Within ML-HSE06 hybrid DFT, B4H10AgO2PTe2 (Iba2) is found to have a predicted least direct gap of 3.1 eV. Within ML-r2SCAN+U, Cu3WO6 (Pa-3) is found to have a predicted least direct gap of 2.0 eV. Within ML-HSE06 hybrid DFT, La3In5O12 (Pm) is found to have a predicted least direct gap of 3.3 eV. CsRb2CaGdTe4 (Cmcm) was studied in ML-HSE06 hybrid DFT, where its predicted least direct gap equals 2.8 eV.